# Surrogate-model predictions for materials that may not exist (not calculations)

barium orthogermanate (Ba₂GeO₄) in P3̄m1, (0001) face by ML-r2SCAN => γ_surf 0.53 J m⁻²
MnRbAs in P4/nmm, (110) face by ML-r2SCAN+rVV10 => γ_surf 0.59 J m⁻²
LiMgRhGa in F-43m, (211) surface by ML-r2SCAN+rVV10 => γ_surf 1.38 J m⁻²
Rh₃LuO₆ in P2₁2₁2₁, (001) face by ML-r2SCAN => γ_surf 1.79 J m⁻²
Sr2YBiO6 in Pn-3, (100) surface by ML-r2SCAN+rVV10 => γ_surf 1.29 J m⁻²
ThIn3Pd2Rh in Cmcm, (010) surface by ML-r2SCAN => γ_surf 1.06 J m⁻²
HfZr2O6 in I41/amd, (001) surface by ML-r2SCAN => γ_surf 1.11 J m⁻²
MgSc2C2 in Pbcn, (100) surface by ML-PBEsol => γ_surf 1.43 J m⁻²
La₄O in Pm3̄m, (211) face by ML-r2SCAN => γ_surf 0.84 J m⁻²
Cs₈Br₄Cl₇F in P3̄1m, (0001) face by ML-r2SCAN+rVV10 => γ_surf 0.20 J m⁻²
Ir₃Ag₂PtNa₃ in C2/m, (100) face by ML-r2SCAN => γ_surf 0.65 J m⁻²
Pt₂PdMg₈ in R3m, (011̄2) face by ML-r2SCAN => γ_surf 1.00 J m⁻²
Sr8Zr7VN24 in P-1, (1-10) surface by ML-r2SCAN => γ_surf 0.88 J m⁻²
Ho₃CsSe₃IBr₃ in P1, (101̄) face by ML-r2SCAN+rVV10 => γ_surf 0.34 J m⁻²
ordered Cs₁.₅Rb₀.₅Te in P4̄m2, (001) face by ML-r2SCAN+rVV10 => γ_surf 0.21 J m⁻²
Ru₈Sc₃Y₃S₂ in P4/mmm, (101) face by ML-r2SCAN => γ_surf 1.74 J m⁻²
Ti₈ScO₆ in P3̄m1, (112̄2) face by ML-r2SCAN => γ_surf 1.66 J m⁻²
SrTe in P63/mmc, (10-12) surface by ML-r2SCAN+rVV10 => γ_surf 0.64 J m⁻²
InCdCsS₃ in Cmcm, (010) face by ML-r2SCAN => γ_surf 0.22 J m⁻²
Ce₈V₄Mg₂KO₂₄ in C2/m, (001) face by ML-r2SCAN => γ_surf 1.03 J m⁻²
CuCr₅ in P6̄2m, (101̄0) face by ML-r2SCAN => γ_surf 2.18 J m⁻²
Ga₂NiCo₂ in I4/mmm, (101) face by ML-r2SCAN+rVV10 => γ_surf 2.16 J m⁻²
BaSr₇Sb₂Ir₁₄C₈ in R3̄m, (011̄2) face by ML-r2SCAN => γ_surf 1.16 J m⁻²
CaTe₆O₁₃ in R3̄, (011̄2) face by ML-r2SCAN => γ_surf 0.39 J m⁻²
CuBeGaSe3 in Cc, (010) surface by ML-r2SCAN+rVV10 => γ_surf 0.58 J m⁻²
Hf2Nb3Cr12Ag6W in R-3m, (01-15) surface by ML-r2SCAN => γ_surf 1.89 J m⁻²
Ga₃BiO₆ in P3₁, (112̄0) face by ML-r2SCAN => γ_surf 0.97 J m⁻²
Co₂FeSi₃ in P2₁2₁2₁, (301) face by ML-r2SCAN => γ_surf 2.12 J m⁻²
Mg3MnRh4 in Im-3m, (100) surface by ML-r2SCAN => γ_surf 2.02 J m⁻²
MgSiS₃ in Pnma, (100) face by ML-r2SCAN => γ_surf 0.24 J m⁻²
As₂Te₂Se in R3̄m, (0001) face by ML-r2SCAN+rVV10 => γ_surf 0.18 J m⁻²
La4AgTe3 in Pm-3m, (111) surface by ML-r2SCAN+rVV10 => γ_surf 0.85 J m⁻²